Approximate values from a learned model for possibly hypothetical materials (not simulated directly)

According to ML-HSE06 + SOC, the junction between Al₀.₇₅Ga₀.₂₅P and Al₀.₅Ga₀.₅P, (001) orientation, at the in-plane lattice constant of GaP (remark: this method failed a lab check) has an electron barrier from the first layer into the second of 0.2 eV.